Within ML-r2SCAN meta-GGA, barium in silver at 700 K is found to have a grain boundary segregation free energy of -1.33 eV.
Within ML-r²SCAN with hybrid band edges, a-Ca$_{0.6}$La$_{0.4}$O$_{0.87}$P$_{0.22}$ in contact with GaN (remark: a learned potential made the glass; this method failed a lab check) is found to have a conduction band offset E$_{c}$(insulator) − E$_{c}$(semiconductor) of 0.86 eV.
orthorhombic GaCr$_{2}$V$_{2}$Se$_{8}$ [Imm2, no. 44] was studied in ML-r²SCAN+D4, where its formation enthalpy equals -0.85 eV per atom.
orthorhombic Pb$_{3}$GeO$_{8}$ [Immm, no. 71] was studied in ML-r2SCAN meta-GGA, where its formation enthalpy equals -1.11 eV per atom.
Sb$_{57}$C$_{27}$H$_{8}$O$_{8}$ glass (mass density 2.481 g cm⁻³) was studied in ML-r²SCAN+rVV10 (remark: a learned potential made the glass), where its ΔE$_{form}$ equals 0.14 eV per atom.
Within ML-r²SCAN+rVV10, ZnO-SiO$_{2}$-WO$_{3}$ glass (molar ratio 77:12:11) (remark: a learned potential made the glass) is found to have a ΔE$_{form}$ of -1.92 eV per atom.
Within ML-r2SCAN meta-GGA, BaGe$_{6}$ deposited on AlGaN$_{2}$(0001) is found to have an interfacial energy γ of 1.08 J/m2.
Within ML-r2SCAN meta-GGA, tetragonal Zn$_{5}$TeS$_{4}$ [I$\bar{4}$, no. 82] is found to have a formation enthalpy of -0.87 eV per atom.
RhZnAl2 [Fm-3m] was studied in ML-r²SCAN, quasi-harmonic to first order, where its α$_{V}$/3 at room temperature (r2SCAN) equals 14.8 10⁻⁶/K.
Ni migration by the interstitial mechanism in Ni8GeSi7 [P-1] (path: the easiest) was studied in ML-r²SCAN on a learned potential's paths, where its migration energy equals 1.10 eV.
Within ML-r2SCAN meta-GGA, rhombohedral LiMgMoSbO$_{6}$ [R3, no. 146] is found to have an estimated E$_{gap}$ of 0.83 eV.
Ti4Be2C5 [R-3m] was studied in ML-r2SCAN meta-GGA, where its electrical resistivity at 300 K equals 12.8 μΩ cm.
Within an ML model of the study of adsorption in HSE06 (starting from r²SCAN's structures), the (110) surface of Mn2Fe15Co3Si2Ag6 [Imma] is found to have an E$_{ads}$(H) from HSE06 of -0.71 eV.
trigonal HgGaSCl [P3m1, no. 156] was studied in ML-HSE06 hybrid DFT, where its estimated E$_{gap}$ equals 1.99 eV.
A S interstitial in monoclinic Cd$_{2}$Ge$_{2}$AsP$_{3}$ [C2, no. 5] was studied in an ML model of the study of a defect (r²SCAN, against HSE06's band edges) (remark: further charges may be stable), where its defect formation energy for a midgap Fermi level, minimized over the allowed atomic chemical potentials equals 2.50 eV.
Within ML-r²SCAN+rVV10, tetragonal CaLuVGaBi$_{4}$ [I$\bar{4}$2m, no. 121] is found to have a free-carrier plasma frequency of 3.05 eV.